A fitted model's guesses for possibly hypothetical materials (not simulated directly).

Q: What does ML-r2SCAN meta-GGA give for Zr$_2$TiPt [P4/mmm]?
A: The unscreened plasma energy (minimum over polarisation directions) is 3.03 eV.

Q: What does ML-r2SCAN meta-GGA give for Ca$_5$Au$_2$O$_8$ [P-1]?
A: The average phonon frequency ⟨ω⟩ is 307 cm^-1.

Task: estimate the ML-r2SCAN shifted to the HSE06 gap result for CdZnS$_2$ [P-4m2].
Answer: refractive index at a wavelength of 589 nm 2.44

Task: estimate the ML-r2SCAN+rVV10 and r2SCAN result for LiInCdTe$_3$ [Cmcm].
Answer: hole polaron stabilization energy 22.7 meV